Approximate values from a learned model for materials that may not exist (not simulated directly)

At the ML-r²SCAN with HSE06 band edges level, Au on O's site in Sr6ZrO8 (Fm-3m) (in the growth that favours it most) (remark: further charges may be stable) shows a formation energy with Fermi level in mid gap of 2.6 eV.
According to ML-HSE06, YSc₆AgS₁₁ (#21) has an electronic permittivity of 6.5.
At the ML-HSE06 level, Mg₂TeSe (#59) shows an estimated band gap of 1.8 eV.
According to ML-r²SCAN+rVV10 with HSE06 band edges, CuAu(101) on CeO2(111) (fluorite structure) has an electron barrier of 0.9 eV.
At the ML model of a learned potential level, amorphous Sc48Ta31Si21 oxide shows a density of 4.9 g/cm³.
According to ML-r²SCAN with HSE06 band edges, a substitutional Bi impurity at the Ge site in Al₃CuGeS₇ (#173) (defect formation energy minimized over growth conditions) (remark: further charges may be stable) has a formation energy with Fermi level in mid gap of 1.6 eV.
At the ML-r²SCAN+rVV10 level, a WSi₂(110) contact to PdSe₂ monolayer shows a unrelaxed work of separation of 2.4 J/m².
According to ML-HSE06, a substitutional Dy impurity at the Zr site in SrZr(PO₄)₂ (#2) (remark: further charges may be stable; 4f levels left out) has a transition level above valence band (0/-1) of 0.8 eV.
At the ML-r²SCAN+rVV10 level, Bi2CuS3 (P-1) shows an estimated band gap of 0.1 eV.
At the ML-r²SCAN+rVV10 with HSE06 band edges level, the orthorhombic In₄Se₃(100)/tetragonal CuGaSe₂(101) interface, fit 2 shows a valence offset (film less substrate) of 0.3 eV.
At the ML-r²SCAN, with HSE06's ε∞ level, ErNbO₄ (erbium orthoniobate) (#15) shows a static permittivity of 19.
According to ML-r²SCAN with HSE06 band edges, a substitutional S impurity at the N site in Hf₂N₂Se (#194) (remark: further charges may be stable) has a transition level above valence band (0/-1) of 1.7 eV.
At the ML-r²SCAN on a learned potential's paths level, O migration by the vacancy mechanism in Ti2SiO6 (P-31m) (charge: -2, path: the easiest) shows a migration barrier of 1.2 eV.
At the ML-r²SCAN level, Ti₂V₄Cr₃Mo₉C₁₃ (#25) shows a shear modulus of 186 GPa.
At the ML-r²SCAN+U level, the (110) surface of CaNi2F6 (P42/mnm) shows an ionization potential of 7.5 eV.
According to ML-r²SCAN+rVV10, the (100) surface of Sb3AsS6 (Cmc21) has a surface energy of 0.2 J/m².